Q: What does ML-r2SCAN give for trigonal ZrHf3Te2P2 in #156?
A: The A^U is 0.4.